Estimated by a model fitted to DFT

- C (Fd-3m), Si on C's site next to interstitial vanadium (V, which isn't a vacancy): estimated hybrid DFT (HSE06) E_bind for Si_C (q = 0) + vanadium_i (q = +1) -> (Si_C-vanadium_i) (q = +1) (> 0 is attractive) 0.47 eV
- α-Al2O3 (R-3c), Cu_Al substitutional defect next to one Hf atom in place of a host Al atom: estimated HSE06 pair binding energy at total charge -3 0.09 eV